Machine-learning estimates, not calculations

Within ML-estimated HSE06, a nearest-neighbor Mn_Ga–Fe_In pair in CuAu-type In0.5Ga0.5As (an ordered alloy) (remark: shallow levels aren't counted) is found to have an ε(0/-1) − Ev of 0.13 eV. Ga on Al's site next to Re on Al's site in wurtzite AlN [P63mc] was studied in ML-estimated HSE06 (remark: shallow levels aren't counted), where its ε(+1/0) − Ev equals 3.32 eV. Be on In's site next to Be on In's site in bixbyite In2O3 [Ia-3] was studied in ML-HSE06 (remark: shallow levels aren't counted), where its ε(+1/0) − Ev equals 1.02 eV. A nearest-neighbor Be_i–Se_O pair in baddeleyite-type hafnium oxide was studied in ML-HSE06 (remark: shallow levels aren't counted), where its ε(0/-2) − Ev equals 5.42 eV. Within ML-estimated HSE06, Pd on C's site next to interstitial H in 4H-SiC [P63mc] (remark: shallow levels aren't counted) is found to have an ε(+2/+1) − Ev of 0.37 eV. Within ML-predicted HSE06, a nearest-neighbor F_i–C_i pair in zircon (ZrSiO4) (remark: shallow levels aren't counted) is found to have an ε(+3/+1) − Ev of 2.87 eV. A nearest-neighbor Sn_Cu–Nb_Cu pair in cuprite cuprous oxide was studied in ML-HSE06 (remark: shallow levels aren't counted), where its ε(+2/+1) − Ev equals 0.63 eV. Within ML-HSE06, W on Zr's site next to interstitial H in monoclinic ZrO2 [P21/c] (remark: shallow levels aren't counted) is found to have an ε(-2/-3) − Ev of 5.14 eV. Within ML-estimated HSE06, a nearest-neighbor V_Al–Sn_Al pair in alpha-alumina (remark: shallow levels aren't counted) is found to have an ε(0/-1) − Ev of 1.39 eV. Within ML-estimated HSE06, a nearest-neighbor Cr_i–Ag_Si pair in diamond cubic silicon [Fd-3m, cubic] (remark: shallow levels aren't counted) is found to have an ε(+1/0) − Ev of 0.41 eV. Within surrogate HSE06, a nearest-neighbor K_i–Cl_P pair in zincblende indium phosphide (remark: shallow levels aren't counted) is found to have an ε(+3/+1) − Ev of 0.76 eV. Within ML-estimated HSE06, Sc on Ge's site next to interstitial Mn in rutile GeO2 [P42/mnm] (remark: shallow levels aren't counted) is found to have an ε(+1/0) − Ev of 2.87 eV. Within ML-HSE06, As on Zn's site next to Mg on Zn's site in wurtzite ZnO [P63mc] (remark: shallow levels aren't counted) is found to have an ε(+2/+1) − Ev of 1.41 eV. A nearest-neighbor Lu_Y–F_O pair in cubic yttrium oxide [Ia-3, cubic] was studied in estimated HSE06 (remark: shallow levels aren't counted), where its ε(-1/-2) − Ev equals 5.65 eV. A nearest-neighbor K_Si–Ga_Hf pair in hafnium silicate (HfSiO4) [I4_1/amd, tetragonal] was studied in surrogate HSE06 (remark: shallow levels aren't counted), where its ε(+2/+1) − Ev equals 0.19 eV. Within ML-estimated HSE06, a nearest-neighbor K_i–Y_Si pair in α-quartz silica (remark: shallow levels aren't counted) is found to have an ε(+1/0) − Ev of 1.34 eV.